Neural-network predictions:

* ordered SrZr0.25Ti0.75O3 in P4/mmm, #123: ML-r²SCAN hole mass 2.21 m_e